Crystal  Functional  Remark  Valence band offset E_v(first layer) − E_v(second layer) [eV]
β-AlGaO3/β-Al0.25In0.5Ga1.25O3 heterojunction on a (010) β-Al0.25Ga1.75O3 substrate  an ML model of a dielectric-dependent hybrid+SOC  this method failed a lab check  -0.18